Surrogate-model predictions for materials that may not exist (not first-principles results):

At the ML-HSE06 with spin–orbit coupling level, the AlP–GaP0.3125As0.6875 heterointerface, coherently strained to (001)-oriented AlAs (remark: this method failed a lab check) shows a VBO (first layer − the second layer) of -0.8 eV.

At the ML-HSE06 level, a (110)-oriented surface of BaB4O7 (space group Pmn21, #31) (from the bulk band edges) shows an ionisation energy of 7.4 eV.

According to ML-r2SCAN, Pd6As2Te (space group C2/m, #12) has a bare plasma frequency ω_pl of 4.1 eV.

At the ML-HSE06 level, an Al self-interstitial in Ga2AlAsTe3 (space group P2221, #17) (remark: further charges may be stable) shows a (0/+1) CTL above the VBM of 1.3 eV.

According to ML-r2SCAN, the barium iron molybdenum oxide Ba5Fe2MoO10 (space group Cc, #9) has a bulk elastic modulus of 98 GPa.

According to ML-r²SCAN+rVV10, a (211)-oriented surface of zinc scandium selenide ZnSc2Se4 (space group I-4, #82) has a surface energy γ of 0.6 J m⁻².

At the ML-r2SCAN level, the sodium barium antimonide NaBaSb (space group P-62m, #189) shows a bulk elastic modulus of 29 GPa.

According to an ML model of the study of adsorption in HSE06 (starting from r²SCAN's structures), a (001)-oriented surface of ScZr3CON2 (space group P4/mmm, #123) has an adsorption energy E_ads of OH calculated with the HSE06 hybrid functional of -1.0 eV.

According to ML-r²SCAN with HSE06 band edges, MoPt2Si3/ZnS (001) (remark: this method failed a lab check) has an n-type Schottky barrier height of 1.5 eV.

According to ML-r²SCAN+rVV10, C7H14Cl2N4O2Zn (space group P-1) has a hole effective mass of 9 m_0.

At the ML-r²SCAN, quasi-harmonic to first order level, the copper silicide Cu3Si (space group Pmmn, #59) shows a direction-averaged linear expansion coefficient α_L(300 K) computed with the r2SCAN functional of 17 ppm/K.

At the ML-r²SCAN with HSE06 band edges level, N replacing Se in bismuth ruthenium selenide BiRuSe (space group P21/c, #14) (remark: further charges may be stable) shows a (-1/0) CTL above the VBM of 0.6 eV.

At the ML-r²SCAN+rVV10 with HSE06 band edges level, the Nb (110)/WO3 (010) interface shows an n-type Schottky barrier height of -0.1 eV.

According to ML-r²SCAN with HSE06's shift, melt-quenched amorphous tellurium silicon oxide (Si/(Te+Si) = 0.29) (remark: a learned potential made the glass; this method failed a lab check) has an estimated E_Tauc of 3.7 eV.

According to ML-r2SCAN, a (111)-oriented surface of Gd3Hf9Zn2GaSi3 (space group C2, #5) has a surface energy γ of 1.8 J m⁻².

According to ML-r²SCAN+rVV10 with HSE06 band edges, 1L PtSe2 supported on Ni (100) (remark: this method failed a lab check) has an n-type Schottky barrier height of 1.1 eV.